## amorphous ZrO2 covered by crystalline GaZrN2, with 7 interfacial O atoms per nm²
ML-r2SCAN meta-GGA results
remark: a learned potential made the glass; this method failed a lab check
effective work function: 4.65 eV

## Al3Ru on amorphous Al2O3
ML-r2SCAN meta-GGA results
remark: a learned potential made the glass; this method failed a lab check
effective work function: 3.63 eV

## LaPd on amorphous HfO2
ML-r2SCAN meta-GGA results
remark: a learned potential made the glass; this method failed a lab check
effective work function: 3.36 eV

## amorphous SiO2 covered by PtTa
ML-r2SCAN meta-GGA results
remark: a learned potential made the glass; this method failed a lab check
effective work function: 4.35 eV

## Sn3Bi on amorphous ZrO2
ML-r2SCAN meta-GGA results
remark: a learned potential made the glass; this method failed a lab check
effective work function: 4.29 eV

## amorphous HfSiO4 covered by largely disordered CaW
ML-r2SCAN meta-GGA results
remark: a learned potential made the glass; this method failed a lab check
effective work function: 3.64 eV

## amorphous ZrO2 covered by crystalline W3Rh
ML-r2SCAN meta-GGA results
remark: a learned potential made the glass; this method failed a lab check
effective work function: 4.10 eV

## Pt3Sc on amorphous ZrO2 with 4.5 O/nm² between them
ML-r2SCAN meta-GGA results
remark: a learned potential made the glass; this method failed a lab check
effective work function: 4.96 eV

## amorphous HfO2 covered by crystalline Ni3Pt
ML-r2SCAN meta-GGA results
remark: a learned potential made the glass; this method failed a lab check
effective work function: 4.77 eV

## amorphous ZrO2 covered by Co3In
ML-r2SCAN meta-GGA results
remark: a learned potential made the glass; this method failed a lab check
effective work function: 4.11 eV

## largely disordered AlBa on amorphous ZrO2
ML-r2SCAN meta-GGA results
remark: a learned potential made the glass; this method failed a lab check
effective work function: 3.52 eV

## Re3Co on amorphous HfO2
ML-r2SCAN meta-GGA results
remark: a learned potential made the glass; this method failed a lab check
effective work function: 4.18 eV

## amorphous ZrO2 covered by Ag3Sc
ML-r2SCAN meta-GGA results
remark: a learned potential made the glass; this method failed a lab check
effective work function: 3.69 eV

## amorphous HfSiO4 covered by Ag3Zn, with 4.5 interfacial O atoms per nm²
ML-r2SCAN meta-GGA results
remark: a learned potential made the glass; this method failed a lab check
effective work function: 5.38 eV

## amorphous Al2O3 covered by HfW
ML-r2SCAN meta-GGA results
remark: a learned potential made the glass; this method failed a lab check
effective work function: 3.70 eV

## amorphous HfSiO4 covered by V3Ni, with 4.5 interfacial O atoms per nm²
ML-r2SCAN meta-GGA results
remark: a learned potential made the glass; this method failed a lab check
effective work function: 4.46 eV

## amorphous Al2O3 covered by Pt3Cu
ML-r2SCAN meta-GGA results
remark: a learned potential made the glass; this method failed a lab check
effective work function: 5.16 eV

## amorphous Al2O3 covered by largely disordered BaW, with 7 interfacial O atoms per nm²
ML-r2SCAN meta-GGA results
remark: a learned potential made the glass; this method failed a lab check
effective work function: 3.00 eV

## amorphous HfSiO4 covered by largely disordered NiZr
ML-r2SCAN meta-GGA results
remark: a learned potential made the glass; this method failed a lab check
effective work function: 3.91 eV

## Ni3Cr on amorphous Al2O3
ML-r2SCAN meta-GGA results
remark: a learned potential made the glass; this method failed a lab check
effective work function: 4.42 eV

## amorphous HfO2 covered by Zr3Tc
ML-r2SCAN meta-GGA results
remark: a learned potential made the glass; this method failed a lab check
effective work function: 3.50 eV

## largely disordered Zr on amorphous ZrO2 with 4.5 O/nm² between them
ML-r2SCAN meta-GGA results
remark: a learned potential made the glass; this method failed a lab check
effective work function: 3.50 eV

## amorphous HfO2 covered by largely disordered AlPd, with 2 interfacial O atoms per nm²
ML-r2SCAN meta-GGA results
remark: a learned potential made the glass; this method failed a lab check
effective work function: 3.91 eV

## amorphous HfSiO4 covered by Zr3Ni, with 7 interfacial O atoms per nm²
ML-r2SCAN meta-GGA results
remark: a learned potential made the glass; this method failed a lab check
effective work function: 3.88 eV

## Ga3Hf on amorphous Al2O3
ML-r2SCAN meta-GGA results
remark: a learned potential made the glass; this method failed a lab check
effective work function: 4.02 eV

## amorphous HfO2 covered by Lu3V
ML-r2SCAN meta-GGA results
remark: a learned potential made the glass; this method failed a lab check
effective work function: 3.32 eV

## amorphous HfO2 covered by crystalline AgIr
ML-r2SCAN meta-GGA results
remark: a learned potential made the glass; this method failed a lab check
effective work function: 4.64 eV

## amorphous HfO2 covered by W3Ni, with 7 interfacial O atoms per nm²
ML-r2SCAN meta-GGA results
remark: a learned potential made the glass; this method failed a lab check
effective work function: 4.49 eV

## amorphous HfO2 covered by CrTa
ML-r2SCAN meta-GGA results
remark: a learned potential made the glass; this method failed a lab check
effective work function: 3.79 eV

## amorphous SiO2 covered by VBa
ML-r2SCAN meta-GGA results
remark: a learned potential made the glass; this method failed a lab check
effective work function: 2.80 eV

## amorphous Al2O3 covered by Mg3Cd, with 4.5 interfacial O atoms per nm²
ML-r2SCAN meta-GGA results
remark: a learned potential made the glass; this method failed a lab check
effective work function: 3.41 eV

## Tc3Cr on amorphous ZrO2
ML-r2SCAN meta-GGA results
remark: a learned potential made the glass; this method failed a lab check
effective work function: 4.17 eV